ML estimates for real and hypothetical materials

CaN4 (calcium nitride) (No. 62) was studied in ML-r²SCAN, where its shear modulus equals 26.2 GPa.